Values estimated by a neural network for real and hypothetical materials:

1. BaGdLiSeS$_2$ (space group Cmcm, #63): ML-r²SCAN+rVV10 electron effective mass along c 0.8 m0
2. Ti5InBi2 (space group I4/mcm): ML-r²SCAN solar-weighted absorptance of an optically thick sample 48 %
3. Rb$_2$Hf$_6$O$_{13}$ (space group C2/m, #12): ML-r²SCAN magnetic moment per atom 0.00 Bohr magnetons per atom
4. Pd$_6$Au (space group Cmcm, #63): ML-r²SCAN solar-weighted absorptance of an optically thick sample 27 %
5. ScCuAu$_2$ (space group Cmmm, #65): ML-r²SCAN maximum Drude plasma frequency 5.9 eV
6. N$_{12}$Ir$_3$Ga (space group P4/mmm, #123): ML-r²SCAN solar-weighted absorptance of an optically thick sample 47 %
7. Bi$_2$TeSe$_5$ (space group Cmcm, #63): ML-r²SCAN+rVV10 shifted to the HSE06 gap n$_c$(589 nm) 4.2
8. BaHfWO6 (space group Pmm2): ML-r²SCAN shifted to the HSE06 gap birefringence in the long-wavelength limit 0.07